Estimates for ideal, clean interfaces

a film of Pd4Se(110) on AlP(110) was studied in ML-predicted r²SCAN+rVV10 (remark: this method failed a lab check: work of separation), where its work of separation equals 2.58 J/m².
a film of Ta4AlC3(0001) on YB4(100) was studied in ML-predicted r²SCAN+rVV10, where its work of separation equals 2.95 J/m².
Within ML-predicted r²SCAN+rVV10, a film of Pb2ZrTiO6(110) [perovskite (100)] on CaAl4O7(110) is found to have a work of separation of 1.93 J/m².
Ibam Ti6Ge5(010) on P-3m1 Nd2O2Se(01-11) was studied in ML-predicted r²SCAN+rVV10 (remark: this method failed a lab check: work of separation), where its work of separation equals 1.04 J/m².
Fm-3m Co2MnAl(111) on P63/mmc InGaO3(10-12) was studied in ML-predicted r²SCAN+rVV10 (remark: this method failed a lab check: work of separation), where its work of separation equals 2.7 J/m².
a film of YB12(110) on CsF(110) was studied in ML-predicted r²SCAN+rVV10 (remark: this method failed a lab check: work of separation), where its work of separation equals 1.01 J/m².
Pt(001) on a LiTaO3(11−20) substrate was studied in ML-predicted r²SCAN+rVV10 (remark: this method failed a lab check: a work of adhesion's change between two substrates), where its work of separation equals 1.22 J/m².
Within ML-predicted r²SCAN+rVV10, a film of Pt2Si(101) on Ti2GaC(0001) is found to have a work of separation of 4.43 J/m².
Within ML-predicted r²SCAN+rVV10, AgMg(110) on a Mo5Si3(101) substrate (remark: this method has passed no lab check, and failed one on pairs that react) is found to have a work of separation of 2.43 J/m².
Within ML-predicted r²SCAN+rVV10, Pnma FeB(001) on F-43m SiGe(110) (remark: this method failed a lab check: work of separation) is found to have a work of separation of 2.5 J/m².
Within ML-predicted r²SCAN+rVV10, a film of Cu2S(100) on InGaSb2(100) [zincblende (110)] is found to have a work of separation of 0.46 J/m².
a film of Sr2Nb5O9(001) on As2Se3(010) was studied in ML-predicted r²SCAN+rVV10 (remark: this method failed a lab check: work of separation), where its work of separation equals 0.92 J/m².
Cmcm BaZnOS(010) on Fddd RuAl2(001) was studied in ML-predicted r²SCAN+rVV10, where its work of separation equals 0.9 J/m².
Pm-3m TiRe(110) on Pmmn Cu3Sn(021) was studied in ML-predicted r²SCAN+rVV10, where its work of separation equals 3.51 J/m².
Pm-3m Ba3SnO(110) on I4/mmm NbGa3(112) was studied in ML-predicted r²SCAN+rVV10, where its work of separation equals 1.09 J/m².
Within ML-predicted r²SCAN+rVV10, Hf(0001) on SrHfO3(001) (orthorhombic perovskite structure) (remark: this method failed a lab check: a work of adhesion's change between two substrates) is found to have a work of separation of 2.18 J/m².